Machine-learning estimates, not calculations

Task: estimate the ML-HSE06 result for a K_Al-Ge_Al pair in zinc-blende AlAs.
Answer: binding energy (positive if they attract) (Ge_Al(+1) + K_Al(-2) → Ge_Al–K_Al(-1)) 0.75 eV

Q: What does ML-estimated r2SCAN give for interstitial germanium (Ge_i) diffusion in rhombohedral LiO3Ta (-2 charge state)?
A: The migration barrier is 0.89 eV.

Q: What does ML-estimated HSE06 give for interstitial yttrium (Y_i) diffusion in rutile O2Sn (+3 charge state)?
A: The migration barrier is 1.13 eV.

Q: What does ML-HSE06 give for Ga on P's site next to interstitial Li in zinc-blende InP [F-43m]?
A: The binding energy (positive if they attract) (between neutral defects) is 1.09 eV.

Q: What does ML-estimated HSE06 give for a S_O-Hf_Si pair in alpha-quartz O2Si [#154]?
A: The binding energy (positive if they attract) (Hf_Si(0) + S_O(+1) → Hf_Si–S_O(+1)) is 0.68 eV.

Task: estimate the ML-estimated HSE06 result for Au on Si's site next to Pt on Si's site in diamond cubic Si [Fd-3m].
Answer: binding energy (positive if they attract) (Au_Si(-1) + Pt_Si(0) → Au_Si–Pt_Si(-1)) 1.59 eV

Task: estimate the ML-predicted HSE06 result for interstitial Cu next to interstitial H in wurtzite GaN [P63mc].
Answer: binding energy (positive if they attract) (Cu_i(+1) + H_i(-1) → Cu_i–H_i(0)) 1.28 eV

Task: estimate the estimated HSE06 result for a V_Zn-Sc_Zn pair in cubic SeZn (remark: shallow levels aren't counted).
Answer: transition level above valence band (+1/0) 0.32 eV

Task: estimate the surrogate r2SCAN result for Co migration by the interstitial mechanism in SiC [F-43m] (3C, charge +1).
Answer: migration barrier 2.69 eV

Task: estimate the ML-estimated HSE06 result for Ba on Hf's site next to Ta on Hf's site in HfO2 [Pca21] (remark: shallow levels aren't counted).
Answer: transition level above valence band (-3/-4) 5.48 eV

Task: estimate the ML-HSE06 result for a Nb_Si-Hf_Si pair in beta-N4Si3.
Answer: binding energy (positive if they attract) (between neutral defects) 0.4 eV

Task: estimate the ML-predicted HSE06 result for Sn on C's site next to interstitial Cl in C [Fd-3m] (remark: shallow levels aren't counted).
Answer: transition level above valence band (+1/0) 2.88 eV

Task: estimate the estimated HSE06 result for interstitial tantalum (Ta_i) diffusion in tetragonal O2Zr (+2 charge state).
Answer: migration barrier 2.32 eV

Task: estimate the estimated HSE06 result for an O_i-C_Ga pair in β-Ga2O3.
Answer: binding energy (positive if they attract) (C_Ga(+1) + O_i(+1) → C_Ga–O_i(+2)) 0.86 eV

Task: estimate the estimated HSE06 result for a Ni_i-V_Al pair in θ-Al2O3.
Answer: binding energy (positive if they attract) (v_Al(-1) + Ni_i(+2) → v_Al–Ni_i(+1)) 3.81 eV

Task: estimate the ML-predicted HSE06 result for Na on Zn's site next to interstitial vanadium (V, which isn't a vacancy) in wurtzite ZnO [P63mc].
Answer: binding energy (positive if they attract) (Na_Zn(-1) + vanadium_i(+2) → Na_Zn–vanadium_i(+1)) 1.34 eV